{"formula": "Ba2FeP4Ir2Pt", "sg": "Cmc21", "xc": "ML-r2SCAN", "plasma frequency [eV]": 1.93}
{"formula": "orthorhombic NiCo2Cu5", "sg": "Pbam, orthorhombic", "xc": "ML-r2SCAN", "plasma frequency [eV]": 5.32}
{"formula": "tetragonal CaCo4Ge3", "sg": "P4/mmm, tetragonal", "xc": "ML-r2SCAN", "plasma frequency [eV]": 3.34}
{"formula": "Rh2CuB", "sg": "Cmcm", "xc": "ML-r2SCAN", "plasma frequency [eV]": 4.68}
{"formula": "tetragonal Hf2AuAl", "sg": "P4/mmm, tetragonal", "xc": "ML-r2SCAN", "plasma frequency [eV]": 5.06}
{"formula": "cubic PtMoRe2", "sg": "Fm-3m, cubic", "xc": "ML-r2SCAN, from the Fermi surface", "average Drude plasma frequency [eV]": 6.52}
{"formula": "trigonal TiAlCu2Ni3IrPd5", "sg": "P3m1, trigonal", "xc": "ML-r2SCAN", "plasma frequency [eV]": 3.42}
{"formula": "trigonal NdLaGe2Si2", "sg": "P-3m1, trigonal", "xc": "ML-r2SCAN", "plasma frequency [eV]": 5.08}
{"formula": "cubic FeGa4", "sg": "Im-3m, cubic", "xc": "ML-r2SCAN, from the Fermi surface", "average Drude plasma frequency [eV]": 3.44}
{"formula": "tetragonal ordered Mg0.8Cd0.2Pt", "sg": "P4/mmm, tetragonal", "xc": "ML-r2SCAN", "plasma frequency [eV]": 6.61}
{"formula": "tetragonal FePt2SnSi", "sg": "P4/nmm, tetragonal", "xc": "ML-r2SCAN", "plasma frequency [eV]": 3.80}
{"formula": "tetragonal Ti2Cu2Ag3Bi3Pt3", "sg": "I4/mmm, tetragonal", "xc": "ML-r2SCAN", "plasma frequency [eV]": 3.49}
{"formula": "rhombohedral NdTi2Re6Ni24B2Ru2", "sg": "R3m, rhombohedral", "xc": "ML-r2SCAN", "plasma frequency [eV]": 1.92}
{"formula": "orthorhombic Al3Ni6IrRh2", "sg": "Pmmn, orthorhombic", "xc": "ML-r2SCAN", "plasma frequency [eV]": 3.19}
{"formula": "rhombohedral Mn2Te3", "sg": "R-3c, rhombohedral", "xc": "ML-r2SCAN", "plasma frequency [eV]": 2.58}
{"formula": "monoclinic La3In2Co4Cu5Ag6", "sg": "C2, monoclinic", "xc": "ML-r2SCAN", "plasma frequency [eV]": 2.58}
{"formula": "hexagonal Tb2Mg12Ag7", "sg": "P-6, hexagonal", "xc": "ML-r2SCAN", "plasma frequency [eV]": 4.25}
{"formula": "tetragonal WV2Al4", "sg": "I4/mmm, tetragonal", "xc": "ML-r2SCAN", "plasma frequency [eV]": 2.09}
{"formula": "Ta5Mo4Mn", "sg": "P4/mmm", "xc": "ML-r2SCAN", "plasma frequency [eV]": 6.10}
{"formula": "tetragonal TaPd6Te", "sg": "P4/mmm, tetragonal", "xc": "ML-r2SCAN", "plasma frequency [eV]": 3.52}
{"formula": "rhombohedral Ba3Ni7C2", "sg": "R-3m, rhombohedral", "xc": "ML-r2SCAN", "plasma frequency [eV]": 1.98}
{"formula": "monoclinic HfSc2AlZn", "sg": "P2/m, monoclinic", "xc": "ML-r2SCAN", "plasma frequency [eV]": 2.81}
{"formula": "CoCuAl3", "sg": "Pm", "xc": "ML-r2SCAN", "plasma frequency [eV]": 4.22}
{"formula": "ErFe6Ga6", "sg": "Immm", "xc": "ML-r2SCAN", "plasma frequency [eV]": 3.16}